Approximate values from a learned model for materials that may not exist

Cu2RuO6 [P1] was studied in ML-r2SCAN, where its energy of formation equals -0.65 eV per atom. Within ML-r2SCAN+rVV10 with HSE06 band edges, a film of hexagonal TaB2(10-12) on monoclinic La2SiO5(100), coincidence cell 2 (remark: this method failed a lab check) is found to have an electron barrier of 1.91 eV.